ML estimates for possibly hypothetical materials.

Task: estimate the ML-r²SCAN+U result for AlSiTaO6 in P42nm (remark: without LO-TO splitting).
Answer: top zone-centre optical mode 909 cm^-1

Q: What does ML-r²SCAN+rVV10 give for rhombohedral RbLaO2(10-14) covered by cubic KI(110) (remark: this method failed a lab check)?
A: The separation work is 0.26 J m-2.

Q: What does ML-r²SCAN with HSE06 band edges give for the Pd3B–GaP(100) interface (remark: this method failed a lab check)?
A: The ΦBn is 1.29 eV.

Task: estimate the ML-r²SCAN+rVV10 result for Pnma NdRhO3(011) on P63mc AlN(10-10) (remark: this method failed a lab check).
Answer: separation work 2.54 J m-2

Q: What does ML-r²SCAN give for NiP3 on GaN(10-10)?
A: The interface energy E_int is 1.56 J m-2.

Q: What does ML-r²SCAN+rVV10 with HSE06 band edges give for cubic Al(110)/tetragonal NdOCl(001) (remark: this method failed a lab check; 4f levels left out)?
A: The ΦBn is 1.71 eV.

Q: What does ML-G0W0 with spin-orbit coupling give for PbMgGeS4 in I-4?
A: The predicted energy gap is 3.33 eV.

Task: estimate the ML-r²SCAN+rVV10 result for orthorhombic FeAl3Si2(100) covered by cubic NiMnSb(110) (remark: this method failed a lab check).
Answer: separation work 2.57 J m-2

Q: What does ML-r²SCAN give for PtCo on a HfO2 substrate (remark: a learned potential made the glass)?
A: The work per unit area to separate the interface without relaxation is 1.81 J m-2.

Task: estimate the ML-r²SCAN result for the (001) surface of BaSr2Ge4 in Immm.
Answer: surface energy 0.42 J m-2

Q: What does ML-r²SCAN give for B in Al at 550 K?
A: The GB segregation free energy is -0.82 eV.

Q: What does ML-r²SCAN+rVV10 give for the W2B(101)/Re(0001) interface (remark: this method failed a lab check)?
A: The ideal work of separation (W_sep) is 5.54 J m-2.